Estimates, from a fitted model

ML-estimated highest optical phonon frequency [wavenumbers]:
Zn2Ga2Te5 230
K₄HfTiMo₂O₁₂ 930
DyS2Si2 470